crystal; space group; system; functional; remark; (-/0) defect level above the top of the valence band [eV]
Y2O3; C2/m; Ga on Y's site; ML-HSE06 hybrid DFT; further charges may be stable; 4.60